O replacing P in MgP2 (magnesium phosphide) (P43212) was studied in ML-r²SCAN with HSE06 band edges (remark: further charges may be stable), where its (0/−) charge transition level below the CBM equals 0.82 eV.
Within ML-DFT-r2SCAN, Mn2V6Ga6PtRh (P1) is found to have a ΘD of 384 K.